Formula & Method & Remark & Result \\
\hline
junction between SrHfO$_3$ and Sr$_{0.5}$Pb$_{0.5}$Sn$_{0.5}$Ti$_{0.5}$O$_3$ grown on SrHfO$_3$(001) & an ML model of a dielectric-dependent hybrid+SOC & this method failed a lab check & CBO (Sr$_{0.5}$Pb$_{0.5}$Sn$_{0.5}$Ti$_{0.5}$O$_3$ relative to SrHfO$_3$) -1.6 eV \\
junction between β-Al$_{0.75}$In$_{0.5}$Ga$_{0.75}$O$_3$ and β-Ga$_2$O$_3$ grown on β-AlGaO$_3$(001) & an ML model of a dielectric-dependent hybrid+SOC & this method failed a lab check & CBO (β-Ga$_2$O$_3$ relative to β-Al$_{0.75}$In$_{0.5}$Ga$_{0.75}$O$_3$) 0.0 eV \\
junction between NaNbO$_3$ and LaGaSe$_3$ grown on YScO$_3$(001) & an ML model of a dielectric-dependent hybrid+SOC & this method failed a lab check & CBO (LaGaSe$_3$ relative to NaNbO$_3$) 1.0 eV \\
junction between SrSnO$_3$ and Ba$_{0.5}$Ca$_{0.5}$Hf$_{0.75}$Ge$_{0.25}$O$_3$ grown on BaTi$_{0.25}$Ge$_{0.75}$O$_3$(001) & an ML model of a dielectric-dependent hybrid+SOC & this method failed a lab check & CBO (Ba$_{0.5}$Ca$_{0.5}$Hf$_{0.75}$Ge$_{0.25}$O$_3$ relative to SrSnO$_3$) 2.0 eV \\
junction between KTa$_{0.75}$Sb$_{0.25}$O$_3$ and Ba$_{0.5}$Sr$_{0.5}$TiO$_3$ grown on YInO$_3$(001) & an ML model of a dielectric-dependent hybrid+SOC & this method failed a lab check & CBO (Ba$_{0.5}$Sr$_{0.5}$TiO$_3$ relative to KTa$_{0.75}$Sb$_{0.25}$O$_3$) -0.2 eV \\
junction between Ba$_{0.5}$Pb$_{0.5}$Zr$_{0.5}$Hf$_{0.5}$O$_3$ and BiInO$_3$ grown on Sr$_{0.5}$Pb$_{0.5}$SnO$_3$(001) & an ML model of a dielectric-dependent hybrid+SOC & this method failed a lab check & CBO (BiInO$_3$ relative to Ba$_{0.5}$Pb$_{0.5}$Zr$_{0.5}$Hf$_{0.5}$O$_3$) -0.5 eV \\
LaAl0.25Sc0.75O3/AgTaO3 on PbSn0.5Ti0.5O3(001) & an ML model of a dielectric-dependent hybrid+SOC & this method failed a lab check & CBO (AgTaO$_3$ relative to LaAl$_{0.25}$Sc$_{0.75}$O$_3$) -2.4 eV \\
junction between Ba$_{0.5}$Pb$_{0.5}$Hf$_{0.5}$Ti$_{0.5}$O$_3$ and SrZr$_{0.75}$Hf$_{0.25}$O$_3$ grown on SrZr$_{0.5}$Hf$_{0.5}$O$_3$(001) & an ML model of a dielectric-dependent hybrid+SOC & this method failed a lab check & CBO (SrZr$_{0.75}$Hf$_{0.25}$O$_3$ relative to Ba$_{0.5}$Pb$_{0.5}$Hf$_{0.5}$Ti$_{0.5}$O$_3$) 1.5 eV \\
KTa0.5Nb0.5O3/SrHfO3 on NdScO3(001) & an ML model of a dielectric-dependent hybrid+SOC & this method failed a lab check & CBO (SrHfO$_3$ relative to KTa$_{0.5}$Nb$_{0.5}$O$_3$) 2.7 eV \\
β-Al1.25In0.25Ga0.5O3/β-Al0.75In0.5Ga0.75O3 on β-Al1.25Ga0.75O3(−201) & an ML model of a dielectric-dependent hybrid+SOC & this method failed a lab check & CBO (β-Al$_{0.75}$In$_{0.5}$Ga$_{0.75}$O$_3$ relative to β-Al$_{1.25}$In$_{0.25}$Ga$_{0.5}$O$_3$) -0.7 eV \\
junction between K$_{0.5}$Ag$_{0.5}$TaO$_3$ and SrSnO$_3$ grown on Ca$_{0.5}$Pb$_{0.5}$HfO$_3$(001) & an ML model of a dielectric-dependent hybrid+SOC & this method failed a lab check & CBO (SrSnO$_3$ relative to K$_{0.5}$Ag$_{0.5}$TaO$_3$) 0.0 eV \\
CaSnO3/Ca0.5Pb0.5ZrO3 on PbHf0.25Sn0.75O3(001) & an ML model of a dielectric-dependent hybrid+SOC & this method failed a lab check & CBO (Ca$_{0.5}$Pb$_{0.5}$ZrO$_3$ relative to CaSnO$_3$) 1.5 eV \\